Output of a DFT surrogate for possibly hypothetical materials (not first-principles results).

amorphous SiO2/HfO2 stack with an oxide layer whose cations are 50% boron and 50% indium by ML-r2SCAN (remark: a learned potential made the glass; this method failed a lab check; the HfO2 is largely crystalline) → threshold voltage shift -0.122 V